A fitted model's guesses for real and hypothetical materials:

1. V₃HfSe₈ (space group R-3m, no. 166): ML-r²SCAN+rVV10 bare plasma frequency ω_pl 1.52 eV
2. La4SiSb (space group I4mm): ML-DFT (PBEsol) predicted VBM–CBM gap 0.00 eV
3. (001) Ga₂Y₄O₉ surface (space group Pbcn, no. 60): ML-r2SCAN meta-GGA ionization potential 5.38 eV
4. C15H16O2S (space group P-1): ML-r²SCAN+rVV10 CBM effective mass 6.6 mₑ
5. Zr₆FeAl₂/4H-SiC (0001) interface: ML-r²SCAN with HSE06 band edges (remark: this method failed a lab check) Schottky barrier Φ_n 0.94 eV
6. amorphous Se71Ti29 oxide: ML-HSE06 hybrid DFT (remark: a learned potential made the glass) predicted E_g including tail states 3.96 eV
7. Zn₁₆Si₁₅TeO₄₈ (space group R-3, no. 148): ML-HSE06 hybrid DFT formation enthalpy -2.23 eV/atom
8. glassy Hf₁₉Te₈Zr₃.₃Si₃O₆₆.₇: ML-r²SCAN+rVV10 (remark: a learned potential made the glass) E-modulus 99 GPa
9. glassy Si₂₁.₉K₁₉.₃Sr₂.₆O₅₆.₁: ML-r²SCAN with HSE06's shift (remark: a learned potential made the glass; this method failed a lab check) predicted Tauc gap 5.52 eV
10. glassy BS (atomic ratio B:S = 29:71): ML-r²SCAN+rVV10 (remark: a learned potential made the glass) ρ 2.13 g/cm³
11. TmAsO4 (space group P21/c), neutral Tm vacancy, Tm-rich: ML-r2SCAN meta-GGA formation enthalpy 16.16 eV
12. (11-22) MgLi₅Sb₃ surface (space group P6₃/mcm, no. 193): ML-r2SCAN meta-GGA E_vac − E_F 3.91 eV
13. La4AlSi3 (space group Pmm2): ML-r2SCAN meta-GGA orientation-averaged linear expansion coefficient α(300 K) 10.1 ×10⁻⁶ K⁻¹
14. Ga₇C (space group Cm, no. 8): ML-r2SCAN meta-GGA shear modulus 34.9 GPa
15. amorphous Ge70In17Zn13 oxide: ML-r²SCAN+rVV10 (remark: a learned potential made the glass) formation energy relative to the pure elements -1.71 eV/atom
16. LaScO₃/K₀.₅Na₀.₅NbO₃ interface, (001) orientation, at the in-plane lattice constant of GdScO₃: an ML model of a dielectric-dependent hybrid + spin-orbit coupling (remark: this method failed a lab check) conduction band offset (K₀.₅Na₀.₅NbO₃ relative to LaScO₃) -3.19 eV
17. Y7V8WO32 (space group I-4): ML-r2SCAN meta-GGA hole effective mass 16.1 mₑ
18. Be₃Sb₂Mo₃Cl₂O₁₄ (space group Pnc2, no. 30): ML-r2SCAN meta-GGA bulk modulus B 43.4 GPa
19. Gd₂CaO₄ (space group Pnma, no. 62): ML-r2SCAN meta-GGA orientation-averaged linear expansion coefficient α(300 K) 12.5 ×10⁻⁶ K⁻¹
20. diprotactinium pentoxide (space group Pmmn, no. 59): ML-r²SCANh predicted VBM–CBM gap 3.80 eV
21. InGa3N4 (space group Pmn21), (230) surface: ML-r2SCAN meta-GGA surface energy 1.73 J/m²
22. Ti2RuO3 (space group P-62m): ML-r2SCAN meta-GGA shear modulus 90 GPa
23. Al₃Co₂Zn₄ (space group P6₃/mmc, no. 194): ML-r2SCAN meta-GGA formation enthalpy -0.16 eV/atom
24. Sc₂CCl₂ (space group P-3m1, no. 164), carbon interstitial: ML-r²SCAN+rVV10 with HSE06 band edges (remark: further charges may be stable) (+/0) donor level above the valence band 0.98 eV
25. BiHo₃S₆ (space group Ia-3, no. 206): ML-r2SCAN meta-GGA direction-averaged phonon thermal conductivity of the isotopically pure crystal at 300 K from the Boltzmann transport equation with r2SCAN 2.66 W/(m·K)
26. Sn₂W₂Sr (space group I4/mmm, no. 139): ML-HSE06 hybrid DFT predicted VBM–CBM gap 0.00 eV
27. (0001) Zn₆VTi surface (space group P-6m2, no. 187): ML-RPBE RPBE-calculated hydrogen adsorption energy ΔE_H* -0.30 eV
28. YMg (110)/CuTiO₃ (100) (P4mm) interface: ML-r²SCAN+rVV10 with HSE06 band edges (remark: this method failed a lab check) Schottky barrier Φ_n 0.38 eV
29. GaZnTa₄C₂ (space group P-6m2, no. 187): ML-r2SCAN meta-GGA formation enthalpy -0.49 eV/atom
30. Zr₄Al₄BaO₁₅ (space group P3c1, no. 158): ML-r2SCAN meta-GGA low-frequency dielectric constant 19.2
31. Sb (01-12)/1L h-BN: ML-r²SCAN+rVV10 unrelaxed work of separation W_sep 0.29 J/m²
32. Ir in Ni at 800 K: ML-r2SCAN meta-GGA grain-boundary segregation free energy ΔG_seg -0.21 eV